Surrogate-model predictions

## monoclinic HfO2 in P21/c, defect pair of arsenic replacing hafnium and silicon replacing hafnium
ML-predicted hybrid DFT (HSE06) results
complex binding energy (> 0 is attractive) for EF at the CBM: -0.41 eV

## β-Ga2O3, defect pair of potassium replacing gallium and sulfur replacing oxygen
ML-predicted hybrid DFT (HSE06) results
complex binding energy (> 0 is attractive) for Fermi level at the host's own trapped hole's level: 1.97 eV

## diamond cubic Si in Fd-3m, S on Si's site next to interstitial Li
ML-hybrid DFT (HSE06) results
complex binding energy (> 0 is attractive) for S_Si^0 + Li_i^+1 + e⁻ -> (S_Si–Li_i)^0: 0.78 eV

## monoclinic O2Zr in P21/c, defect pair of aluminum replacing zirconium and lithium replacing zirconium
ML-estimated hybrid DFT (HSE06) results
complex binding energy (> 0 is attractive) for Al_Zr^-1 + Li_Zr^-3 -> (Al_Zr–Li_Zr)^-4: -0.09 eV

## h-BN in P63/mmc, defect pair of aluminum replacing boron and a cobalt interstitial defect
ML-estimated hybrid DFT (HSE06) results
complex binding energy (> 0 is attractive) for Al_B^0 + Co_i^0 -> (Al_B–Co_i)^0: 1.9 eV

## α-Al2O3 in R-3c, defect pair of gallium replacing aluminum and nitrogen replacing oxygen
ML-hybrid DFT (HSE06) results
complex binding energy (> 0 is attractive) for EF at midgap: 0.24 eV

## 4H-CSi in P63mc, defect pair of oxygen replacing silicon and tin replacing silicon
ML-predicted hybrid DFT (HSE06) results
complex binding energy (> 0 is attractive) for O_Si^-1 + Sn_Si^0 -> (O_Si–Sn_Si)^-1: 0.63 eV

## diamond (C), defect pair of phosphorus on a lattice site and a fluorine interstitial defect
ML-estimated hybrid DFT (HSE06) results
complex binding energy (> 0 is attractive) for P_C^+1 + F_i^-1 -> (P_C–F_i)^0: 0.97 eV

## AlN, defect pair of hafnium replacing aluminum and tungsten replacing aluminum
ML-estimated hybrid DFT (HSE06) results
complex binding energy (> 0 is attractive) for Hf_Al^0 + W_Al^-2 -> (Hf_Al–W_Al)^-2: 1.51 eV